Rough figures, taken from calculations and perturbed at random

compound, symmetry, case, method, remark, result
ZB InP, -, vacancy on the In site, approximate HSE06, v_In(0) can rearrange into a lower defect; the host may rearrange around v_In(0); v_In can rearrange into a lower defect, thermodynamic charge transition level (0/-1) from the valence band 0.43 eV
"Hf0.5Zr0.5O2 in hafnia's polar orthorhombic form, with Hf and Zr in alternate (001) planes", -, complex of substitutional La on the Hf sublattice and Ta at a Hf site, approximate HSE06, some electrons of La_Hf–Ta_Hf(-3) may be the host's own, energy released by the reaction La_Hf(-1) + Ta_Hf(-2) → La_Hf–Ta_Hf(-3) 0.06 eV
TiN, -, "Ni_Ti–V_Ti pair, rock-salt", approximate r2SCAN, -, kinetic barrier to long-range diffusion (in all three dimensions) 2.53 eV
silicon, -, Ni interstitial beside As at a Si site, approximate HSE06, As_Si–Ni_i(0) is lower with its parts further apart, binding energy for As_Si(+1) + Ni_i(0) + e⁻ → As_Si–Ni_i(0) -0.28 eV
wurtzite GaN, P63mc, interstitial N next to interstitial N, approximate HSE06, -, pair binding energy at total charge +1 1.63 eV
o-HfO2, Pca21, complex of the C_O substitutional defect and the Ti-on-Hf substitution at nearest-neighbour separation, approximate HSE06, the host may rearrange around C_O–Ti_Hf(+6); C_O–Ti_Hf(+6) may not be converged; the host may rearrange around C_O–Ti_Hf(+4), ε(+6/+4) measured down from the conduction band edge 3.77 eV
ZnS, F-43m, "Cd_Zn–V_Zn complex, q = -2, zinc-blende", approximate r2SCAN, -, long-range migration barrier (in all three dimensions) 1.1 eV
zircon-type ZrSiO4, -, vacant zirconium site, approximate HSE06, the host may rearrange around v_Zr(0), 0/-2 level relative to the VBM 1.46 eV
monoclinic ZrO2, -, nearest-neighbor pair of hafnium substituting for zirconium and calcium at a zirconium site, approximate HSE06, the host may rearrange around Ca_Zr–Hf_Zr(0), ε(0/-2) − E_V 1.45 eV
wurtzite ZnO, -, Al_Zn-Na_Zn complex, approximate HSE06, a level of Na_Zn may be missing, binding energy (positive if they attract) (Al_Zn(+1) + Na_Zn(-1) → Al_Zn–Na_Zn(0)) 1.15 eV
beta-Si3N4, P63/m, carbon on the silicon site next to carbon at a silicon site, approximate HSE06, -, equilibrium binding energy at mid-gap -0.16 eV
β-Ga2O3, -, Be_Ga substitutional defect directly beside the Ga vacancy, approximate HSE06, Be_Ga–v_Ga can rearrange into a lower defect; v_Ga can rearrange into a lower defect, charge-conserving binding energy for Be_Ga(-1) + v_Ga(-1) → Be_Ga–v_Ga(-2) -0.17 eV
Y3Al5O12, Ia-3d, "mobile interstitial Hf, q = +4, garnet", approximate r2SCAN, "r2SCAN's barrier changed by -0.31 eV from the smaller supercell to the larger, so it may not be converged in the cell's size; In r2SCAN a form with the displaced host atom further from the guest, or the host further rearranged, lies up to 0.2 eV below the lowest compact form", migration barrier (in all three dimensions) 1.48 eV
bixbyite Y2O3, -, Ge on Y's site next to N on O's site, approximate HSE06, -, fixed-charge binding energy (q = 0) 1.34 eV
bixbyite In2O3, -, Zr_In-V_O complex, approximate HSE06, -, pair binding energy (Zr_In(+1) + v_O(+1) → Zr_In–v_O(+2)) -1.04 eV
bulk 2H-WS2, -, Ta substituting for W directly beside H at an interstitial site, approximate HSE06, -, Fermi-level-dependent binding energy at mid-gap 0.67 eV
h-BN, P63/mmc, O on N's site next to Si on B's site, approximate HSE06, -, ε(+2/+1) referenced to the valence band edge 2.45 eV
TiO2, I41/amd, "Zn migration by the interstitial mechanism, anatase, charge +2", approximate r2SCAN, -, migration barrier (in all three dimensions) 0.95 eV
diamond, -, nearest-neighbor pair of a H interstitial and Ge in place of one C atom, approximate HSE06, Ge_C–H_i(0) is lower with its parts further apart, location of ε(0/-1) above the valence band edge 3.48 eV
hexagonal La2O3, P-3m1, N_O-Si_La pair, approximate HSE06, N_O–Si_La(+5) may not be converged, transition level below conduction band (+5/+3) 3.69 eV
CdTe, F-43m, "arsenic migration by the interstitial mechanism, zinc-blende, charge -1", approximate HSE06, -, activation energy for migration (in all three dimensions) 0.87 eV
WSe2, -, "vacancy-assisted O on Se sites (with V_Se) carrying total charge 0, bulk 2H", approximate r2SCAN, -, migration barrier (within the (0 0 1) plane) 3.35 eV
InGaZnO4, P2/m, "complex of a Sn atom occupying a Ga site and a V_Zn vacancy, an ordered alloy", approximate HSE06, the host may rearrange around Sn_Ga–v_Zn(+2); a lower state of Sn_Ga–v_Zn(+2) may be missing, +2/-1 level relative to the VBM 0.46 eV
wurtzite AlN, P63mc, nearest-neighbor pair of zinc in place of one aluminum atom and silicon replacing an aluminum atom, approximate HSE06, -, neutral-state association energy 5.48 eV
4H-SiC, -, Si_C-F_i complex, approximate HSE06, -, binding energy of the complex formed via Si_C(0) + F_i(-1) → Si_C–F_i(-1) 0.73 eV
bulk 2H-MoS2, -, Ag on interstitial sites in charge state +1, approximate r2SCAN, -, migration barrier (within the (0 0 1) plane) 0.1 eV
"hafnon, HfSiO4", -, "Ti_Hf substitution next to an extra, interstitial H atom", approximate HSE06, -, binding energy (positive if they attract) (Ti_Hf(-1) + H_i(-1) → Ti_Hf–H_i(-2)) -0.46 eV
rhombohedral LaAlO3, -, vacant aluminum site beside fluorine on the oxygen site, approximate HSE06, the host may rearrange around F_O–v_Al(+1), binding energy (positive if they attract) (F_O(+1) + v_Al(0) → F_O–v_Al(+1)) 0.75 eV
alpha-quartz SiO2, P3221, B at a Si site next to a Na_i interstitial, approximate HSE06, -, binding energy (Fermi level at mid-gap) 1.38 eV
α-Al2O3, -, nearest-neighbor pair of Zn in place of one Al atom and substitutional F on the O sublattice, approximate HSE06, -, Fermi-level-dependent binding energy at the conduction band's bottom 1.21 eV
sinoite (Si2N2O), -, C on N's site next to a vacancy of N, approximate HSE06, C_N–v_N(+1) can rearrange into a lower defect; C_N–v_N can rearrange into a lower defect, (+2/+1) level measured from the valence band maximum 0.45 eV
"SiGe, ordered as zinc blende (the real alloy is random)", -, nearest-neighbor pair of a Ge vacancy and P at a Si site, approximate HSE06, P_Si–v_Ge(0) can rearrange into a lower defect; P_Si–v_Ge(-1) can rearrange into a lower defect, transition level above valence band (0/-1) 0.22 eV